Estimated by a model fitted to DFT

Task: estimate the ML-predicted r²SCAN+rVV10 result for a B2 VTc(111)/cubic LaNi₂(100) stack.
Answer: work of separation 3.72 J/m²

Task: estimate the ML-predicted r²SCAN+rVV10 result for an orthorhombic YF₃(101)/trigonal HfSe₂(0001) stack.
Answer: work of separation 0.24 J/m²

Task: estimate the ML-predicted r²SCAN+rVV10 result for a tetragonal CuAu(101)/orthorhombic TiSi(210) stack.
Answer: work of separation 2.6 J/m²

Q: What does ML-predicted r²SCAN+rVV10 give for Pnma TiB(001) on F-43m CuBr(110) (remark: this method failed a lab check: work of separation)?
A: The work of separation is 2.14 J/m².

Task: estimate the ML-predicted r²SCAN+rVV10 result for YAlO₃(001) (orthorhombic perovskite type) covered by Ni(001) (remark: this method failed a lab check: a work of adhesion's change between two substrates).
Answer: work of separation 1.76 J/m²

Task: estimate the ML-predicted r²SCAN+rVV10 result for I4/mcm CuAl2(110) on P-3m1 SnS2(0001) (remark: this method failed a lab check: work of separation).
Answer: work of separation 2 J/m²

Q: What does ML-predicted r²SCAN+rVV10 give for a half-Heusler VFeSb(110)/orthorhombic PtO₂(100) stack?
A: The work of separation is 3.46 J/m².

Task: estimate the ML-predicted r²SCAN+rVV10 result for VSi₂(0001) (C40 type) covered by Rh(001) (remark: this method has passed no lab check, and failed one on pairs that react).
Answer: work of separation 5.46 J/m²

Q: What does ML-predicted r²SCAN+rVV10 give for a cubic Cs₂SnCl₆(110)/tetragonal Cu₂ZnSiTe₄(110) stack?
A: The work of separation is 0.2 J/m².

Task: estimate the ML-predicted r²SCAN+rVV10 result for a tetragonal TlInTe₂(110)/orthorhombic MgB₄(001) stack.
Answer: work of separation 1.27 J/m²

Task: estimate the ML-predicted r²SCAN+rVV10 result for a cubic TiC(100)/rhombohedral Sb(0001) stack.
Answer: work of separation 0.72 J/m²

Task: estimate the ML-predicted r²SCAN+rVV10 result for an orthorhombic Pd₃Te₂(010)/hexagonal Ta₂AlC(0001) stack.
Answer: work of separation 3.5 J/m²

Task: estimate the ML-predicted r²SCAN+rVV10 result for a MAX-phase V₂GaC(101̄0)/rhombohedral GeTe(112̄0) stack (remark: this method failed a lab check: work of separation).
Answer: work of separation 1.27 J/m²

Task: estimate the ML-predicted r²SCAN+rVV10 result for a cubic GaAs(111)B/cubic PbTe(111) stack.
Answer: work of separation 0.82 J/m²

Task: estimate the ML-predicted r²SCAN+rVV10 result for a TiSi₂(111) [Fddd]/rhombohedral NaInS₂(101̄1) stack (remark: this method failed a lab check: work of separation).
Answer: work of separation 0.55 J/m²

Q: What does ML-predicted r²SCAN+rVV10 give for a tetragonal TiSb₂(101)/tetragonal AlInP₂(100) [zincblende (110)] stack (remark: this method failed a lab check: work of separation)?
A: The work of separation is 1.07 J/m².

Q: What does ML-predicted r²SCAN+rVV10 give for a trigonal BaZnO₂(101̄0)/hexagonal Al₅C₃N(0001) stack?
A: The work of separation is 1.82 J/m².

Q: What does ML-predicted r²SCAN+rVV10 give for F-43m ZnS(110) on P21/m HfSe3(10-1)?
A: The work of separation is 0.48 J/m².

Q: What does ML-predicted r²SCAN+rVV10 give for P63/mmc ZrNi3(10-11) on P63/mmc Ru(10-10)?
A: The work of separation is 4.99 J/m².

Q: What does ML-predicted r²SCAN+rVV10 give for Pnma TiSi(110) on F-43m YNiSb(110) (remark: this method failed a lab check: work of separation)?
A: The work of separation is 2.13 J/m².

Q: What does ML-predicted r²SCAN+rVV10 give for Pm-3m AuZn(111) on P63/mmc Zr(0001)?
A: The work of separation is 3.42 J/m².

Task: estimate the ML-predicted r²SCAN+rVV10 result for a cubic PbTe(100)/hexagonal CdS(101̄0) stack.
Answer: work of separation 0.46 J/m²

Task: estimate the ML-predicted r²SCAN+rVV10 result for Cmcm ZrSi2(021) on Cmcm TiSi2(010).
Answer: work of separation 2.7 J/m²

Task: estimate the ML-predicted r²SCAN+rVV10 result for Ni₂B(112) (CuAl2 type) covered by Pd(111) (remark: this method has passed no lab check, and failed one on pairs that react).
Answer: work of separation 4.07 J/m²